crystal	symmetry	method	phonon-limited resistivity at 300 K [μΩ cm]
scandium monotelluride	Pnma, No. 62	ML-PBEsol + SOC	78
intermetallic Pr$_{5}$Rh$_{3}$Al$_{2}$	I2$_{1}$3, No. 199	ML-r²SCAN	206
copper chromium selenide CuCr$_{3}$Se$_{6}$	I4$_{1}$/amd, No. 141	ML-r²SCAN	93
intermetallic Sr$_{2}$AuBi$_{2}$	Fmmm, No. 69	ML-PBEsol	94
Y$_{3}$SnSb$_{3}$Te$_{2}$S$_{3}$	P-3m1, No. 164	ML-r²SCAN	66
neodymium monosulfide	Fm-3m, No. 225	ML-r²SCAN	20
Mg3Ga11Pt4	R-3	ML-r²SCAN	32
thorium arsenide Th$_{5}$As$_{3}$	P4/mmm, No. 123	ML-PBEsol	25
hafnium copper germanide HfCu$_{2}$Ge$_{8}$	I4/mcm, No. 140	ML-PBEsol	34
intermetallic Mg$_{4}$Ga$_{5}$Ru$_{21}$Pt$_{7}$	Pbam, No. 55	ML-PBEsol + SOC	64
Lu$_{14}$Zn$_{8}$Fe$_{4}$Si$_{18}$Ir$_{21}$	R3m, No. 160	ML-r²SCAN	89
intermetallic Pt$_{5}$Cu$_{2}$Sn	Pbam, No. 55	ML-r²SCAN	22
barium zirconium nickel germanide Ba$_{4}$ZrNi$_{11}$Ge$_{10}$	P3m1, No. 156	ML-r²SCAN	53
yttrium indium arsenide Y$_{5}$In$_{2}$As	I4/mcm, No. 140	ML-PBEsol + SOC	132
platinum phosphide PtP	Cmc2$_{1}$, No. 36	ML-r²SCAN	52
Ti$_{3}$SbC	Pm-3m, No. 221	ML-r²SCAN	59